Machine-learning estimates, not calculations

Pmmn CuTe(001)/Pm$\bar{3}$m TbZn(110) junction / ML-r2SCAN+rVV10 / ideal work of separation 1.54 J/m2
Sr(111)/Ta-ended TaN(10$\bar{1}$2) (tungsten carbide structure) interface / ML-r2SCAN+rVV10 (remark: this method has passed no lab check, and failed one on pairs that react) / ideal work of separation 1.83 J/m2
Bi(0001)/PbF$_2$(110) (fluorite type) interface / ML-r2SCAN+rVV10 (remark: this method failed a lab check: a work of adhesion's change between two substrates) / ideal work of separation 0.24 J/m2
P6$_3$/mmc Pm(0001)/P6$_3$/mmc Dy(0001) junction / ML-r2SCAN+rVV10 / ideal work of separation 2.25 J/m2
Pm$\bar{3}$m YMg(111)/Fd$\bar{3}$m NdMg$_2$(111) junction / ML-r2SCAN+rVV10 / ideal work of separation 1.87 J/m2
Pm-3m HoHg(110) on R-3c NdAlO3(11-20) / ML-r2SCAN+rVV10 (remark: this method failed a lab check: work of separation) / ideal work of separation 1.95 J/m2
I4/mmm Pt$_2$Si(101)/Pnnm RuAs$_2$(010) junction / ML-r2SCAN+rVV10 (remark: this method failed a lab check: work of separation) / ideal work of separation 1.88 J/m2
Ibam SiSe$_2$(010)/P6/mmm Li$_3$N(10$\bar{1}$0) junction / ML-r2SCAN+rVV10 / ideal work of separation 0.3 J/m2
Pbam Bi$_2$Al$_4$O$_9$(010)/P$\bar{3}$m1 BaMg$_2$Bi$_2$(10$\bar{1}$1) junction / ML-r2SCAN+rVV10 / ideal work of separation 0.68 J/m2
F$\bar{4}$3m BeTe(110)/Pca2$_1$ HfO$_2$(110) junction / ML-r2SCAN+rVV10 / ideal work of separation 0.86 J/m2
P$\bar{3}$m1 Ge$_2$As$_2$Te$_5$(0001)/Fm$\bar{3}$m MnS(100) junction / ML-r2SCAN+rVV10 / ideal work of separation 0.43 J/m2
I$\bar{4}$2m V$_3$S(100)/I4$_1$md TaP(103) junction / ML-r2SCAN+rVV10 / ideal work of separation 3.24 J/m2
C2/m TaSb$_2$(10$\bar{1}$)/Fd$\bar{3}$m LuIr$_2$(111) junction / ML-r2SCAN+rVV10 / ideal work of separation 2.33 J/m2
I4/mcm V$_5$Si$_3$(110)/Pnma GeS(100) junction / ML-r2SCAN+rVV10 (remark: this method failed a lab check: work of separation) / ideal work of separation 2.57 J/m2
P6$_3$/mmc Ti(10$\bar{1}$1)/Pm$\bar{3}$m NdZn(100) junction / ML-r2SCAN+rVV10 / ideal work of separation 3.18 J/m2
R$\bar{3}$m RbErS$_2$(0001)/Fd$\bar{3}$m Si(111) junction / ML-r2SCAN+rVV10 / ideal work of separation 0.42 J/m2
Im-3m Mo(110) on C2/m BaBiO3(010) / ML-r2SCAN+rVV10 (remark: this method failed a lab check: work of separation) / ideal work of separation 3.43 J/m2
P63/mmc Pt2Si3(0001) on Fd-3m TiW(111) [bcc (111)] / ML-r2SCAN+rVV10 / ideal work of separation 4.89 J/m2
Pnnm InS(101)/Pnma LaYO$_3$(110) junction / ML-r2SCAN+rVV10 / ideal work of separation 1.37 J/m2
Pm$\bar{3}$m TbZn(111)/P6/mmm TiB$_2$(10$\bar{1}$2) junction / ML-r2SCAN+rVV10 / ideal work of separation 3.47 J/m2
I4/mmm KAgO(110) on Cmcm Ta3N5(001) / ML-r2SCAN+rVV10 / ideal work of separation 1.79 J/m2
Fddd TiSi$_2$(111)/Pm$\bar{3}$m TmTl(100) junction / ML-r2SCAN+rVV10 / ideal work of separation 2.92 J/m2
R-3m B13C2(0001) on Fd-3m LaRh2(111) / ML-r2SCAN+rVV10 / ideal work of separation 4.26 J/m2
Im$\bar{3}$m Cs(100)/P4$_2$/mnm RuO$_2$(110) junction / ML-r2SCAN+rVV10 / ideal work of separation 1.79 J/m2